These calculated values have been blurred a little, so none is exact

crystal; symmetry; system; theory; remark; result
HfZrO4; Pc; -2 state of S_i, ordered ferroelectric; approximate r2SCAN; In r2SCAN a form with the displaced host atom further from the guest, or the host further rearranged, lies up to 0.2 eV below the lowest compact form; hopping barrier for long-range diffusion (within the (0 1 0) plane) 1.35 eV
bixbyite In2O3; -; Al on In's site next to Al on In's site; approximate HSE06; -; binding energy (positive if they attract) (Fermi level at the conduction band's bottom) -0.4 eV
monoclinic HfO2; -; complex of S substituting for O and a F_i interstitial; approximate HSE06; "S_O–F_i can rearrange into a lower defect; F_i can rearrange into a lower defect"; stabilization energy of the pair in S_O(0) + F_i(-1) → S_O–F_i(-1) 0.23 eV
diamond cubic Si; Fd-3m; Au_Si-O_i pair; approximate HSE06; -; charge-conserving binding energy for Au_Si(+1) + O_i(0) → Au_Si–O_i(+1) 0.19 eV
β-Ga2O3; -; nearest-neighbor pair of substitutional Li on the Ga sublattice and an Al atom occupying a Ga site; approximate HSE06; -; complex binding energy with E_F at the conduction band's bottom -0.15 eV
SiC; F-43m; migration of interstitial molybdenum, 3C, charge 0; approximate HSE06; -; long-range migration barrier (in all three dimensions) 2.41 eV
Al2O3; R-3c; In on the Al site paired with a Al vacancy, q = -3, corundum; approximate r2SCAN; -; long-range migration barrier (in all three dimensions) 2.72 eV